ML-HSE predicts that orthorhombic ZnCuTiO4 (No. 74) has an optical permittivity ε_opt of 4.71.